Na₂ZrMnTeSe₆ (space group P4̄, No. 81)
functional: ML-r2SCAN shifted to the HSE06 gap
birefringence at 589 nm: 0.9

LaScHf (space group P4/nmm, No. 129)
functional: ML-r²SCAN
Poisson ratio: 0.25

HLa₂CuO₂Te₂ (space group P4̄m2, No. 115)
functional: ML-r2SCAN shifted to the HSE06 gap
refractive index at 589 nm (along c): 2.9

Cs₂NiPt₂O₆ (space group P2₁/c, No. 14), evaluated at temperature T = 300 K
functional: ML-r2SCAN+rVV10
lattice thermal conductivity (c): 3.1 W/(m K)

C8H10KPaO6S (space group P-1)
functional: ML-r2SCAN+rVV10 shifted to the HSE06 gap
refractive index at 589 nm: 1.8

MnNi5 (space group Cmmm)
functional: ML-r²SCAN
net moment: 1.19 μB/atom

Mg₆Ga₃O₂S (space group C2/m, No. 12)
functional: ML-r²SCAN
cohesive energy: 3.5 eV/atom

Hf₃NiBe₃Ge₂ (space group P6̄2m, No. 189)
functional: ML-r²SCAN
permittivity at 633 nm (ε1): 7

BiRu₂SiP (space group I4mm, No. 107)
functional: ML-r²SCAN
Debye temperature: 352 K

LiCuAsO₄ (space group I4̄, No. 82)
functional: ML-r²SCAN
Debye temperature of the mean phonon frequency: 759 K

libethenite-type zinc hydroxyphosphate
functional: ML-r²SCAN
electron mass (along c): 0.4 m_e

Ba₉P₄S₁₅ (space group R3m, No. 160)
functional: ML-r2SCAN+SOC
conduction spin splitting: 0 meV

Y2Pt2Ag (space group P4/mbm)
functional: ML-r²SCAN
formation energy with spin-orbit coupling: -1.0 eV/atom

CeGa₂BeB₅ (space group Imm2, No. 44)
functional: ML-r²SCAN
largest atomic moment: 0.8 μB

LaMgRhPd (space group Amm2)
functional: ML-r²SCAN
Debye temperature: 233 K

Si(100) [Fd3̄m]/In₂Ge₂O₇(010) [C2/m] stack
functional: ML-r2SCAN+rVV10
interface dipole: 0.5 eV

RbK2PbF5 (space group P4/mmm)
functional: ML-r²SCAN
r2SCAN gap without the coupling: 4.5 eV

Li₅Ca₇Sn₁₁ (space group Cmcm, No. 63)
functional: ML-r²SCAN
resistivity times mean free path along best axis: 24 ×10⁻¹⁶ Ω m²

CsBi2 (space group Fd-3m)
functional: ML-r2SCAN+rVV10
vibrational free energy (200 K): -46 meV/atom

Pd₂NbP (space group P6₃/mmc, No. 194)
functional: ML-r²SCAN
interband ε2 (0.5 eV): 48

Y₃Ru₂Ge₃ (space group Cmcm, No. 63)
functional: ML-r²SCAN
mean sound speed: 3.3 km/s

CoIn₂GeO₆ (space group R3, No. 146)
functional: ML-r2SCAN+U
highest longitudinal phonon frequency at gamma: 662 cm-1

K₂Al₂Te₃S (space group C2, No. 5)
functional: ML-r2SCAN+rVV10 and r2SCAN
largest longitudinal d: 12 pC/N

Hf₂Ti₁₀Ni₁₂Pd₁₅ (space group P6₃/mmc, No. 194)
functional: ML-r²SCAN
colour CIELAB (L*): 82